# Predictions of a model fitted to DFT for real and hypothetical materials (not calculations)

With ML-r²SCAN, we obtain for HfZr2Sn (No. 123) a Drude plasma energy ħΩ_p of 3.8 eV. With ML-r²SCAN, we obtain for Np12CrInTe16 (No. 174) a Drude plasma energy ħΩ_p of 0.9 eV. With ML-r2SCAN+U+rVV10, we obtain for In2VF4 (No. 55) a Drude plasma energy ħΩ_p of 2.0 eV. Calculations on WMnNi2 (C2/m) with ML-r²SCAN yield a Drude plasma energy ħΩ_p of 2.8 eV. With ML-r²SCAN, we obtain for rhodium diphosphide (No. 58) a Drude plasma energy ħΩ_p of 3.6 eV. Calculations on LaCoBiP3Pt (P-1) with ML-r²SCAN yield a Drude plasma energy ħΩ_p of 2.9 eV. With ML-r²SCAN, we obtain for GaYAuPt (P4mm) a Drude plasma energy ħΩ_p of 5.7 eV. Calculations on Sr2Sc3Zn3GaNi4 (No. 119) with ML-r2SCAN, from the Fermi surface yield a direction-averaged plasma frequency of 3.0 eV. Calculations on Ca9Zr36Zn3Fe3Sn2 (Fm-3) with ML-r²SCAN yield a Drude plasma energy ħΩ_p of 1.5 eV. With ML-r²SCAN, we obtain for MnNb7Zn3P8 (No. 187) a Drude plasma energy ħΩ_p of 2.3 eV. Calculations on Zr13Ti2 (No. 2) with ML-r²SCAN yield a Drude plasma energy ħΩ_p of 2.3 eV. Calculations on Ti4GaSi7 (No. 119) with ML-r²SCAN yield a Drude plasma energy ħΩ_p of 2.6 eV. With ML-r²SCAN, we obtain for Ca8Zr3Ge3C6 (No. 62) a Drude plasma energy ħΩ_p of 1.7 eV. With ML-r²SCAN, we obtain for TaCr7Ga3Fe8Ru5 (No. 2) a Drude plasma energy ħΩ_p of 1.9 eV. Calculations on Zr3Ni4Ag3B6 (No. 160) with ML-r²SCAN yield a Drude plasma energy ħΩ_p of 2.8 eV. Calculations on Ti7Mn4AlCu4 (Fm-3m) with ML-r²SCAN yield a Drude plasma energy ħΩ_p of 2.8 eV. Calculations on Hf10FeSn5Ru2 (No. 191) with ML-r²SCAN yield a Drude plasma energy ħΩ_p of 2.5 eV. Calculations on La3Cu4Al4 (No. 187) with ML-r²SCAN yield a Drude plasma energy ħΩ_p of 3.3 eV. Calculations on Ir2CuB2 (Cmcm) with ML-r²SCAN yield a Drude plasma energy ħΩ_p of 4.5 eV. With ML-r²SCAN, we obtain for YRe2B2C (I4/mmm) a Drude plasma energy ħΩ_p of 4.7 eV. Calculations on La3MgO2 (No. 71) with ML-r²SCAN yield a ħω_p (r²SCAN) of 3.2 eV. Calculations on ZrCoSc2 (P4/mmm) with ML-r²SCAN yield a Drude plasma energy ħΩ_p of 3.7 eV. Calculations on Ru12As5 (R32) with ML-r²SCAN yield a Drude plasma energy ħΩ_p of 1.8 eV. With ML-r²SCAN, we obtain for Ba3Au3In8 (No. 12) a Drude plasma energy ħΩ_p of 3.3 eV. With ML-r²SCAN, we obtain for Mg6Sc6Zn48In5 (P4mm) a Drude plasma energy ħΩ_p of 3.9 eV. With ML-r²SCAN, we obtain for TaNi5Be2 (P4/mmm) a Drude plasma energy ħΩ_p of 3.9 eV. With ML-r²SCAN, we obtain for Nd5Nb5Si6 (Amm2) a Drude plasma energy ħΩ_p of 1.9 eV. With ML-r²SCAN, we obtain for ZnCo2MoAs2 (No. 115) a Drude plasma energy ħΩ_p of 1.7 eV. Calculations on Ac5Sb3 (P4/nmm) with ML-r²SCAN yield a ħω_p (r²SCAN) of 2.9 eV. With ML-r2SCAN+rVV10, we obtain for Li5Ca2Zn12 (P4/mmm) a Drude plasma energy ħΩ_p of 5.6 eV. With ML-r²SCAN, we obtain for Cu8P (I4/mmm) a Drude plasma energy ħΩ_p of 5.8 eV. With ML-r²SCAN, we obtain for Sr2Fe4CP3 (No. 38) a Drude plasma energy ħΩ_p of 1.4 eV.